1. a-Lu2O3/InGaP2: ML-r2SCAN with hybrid band edges (remark: a learned potential made the glass; this method failed a lab check) ΔEc (insulator relative to the semiconductor) 1.7 eV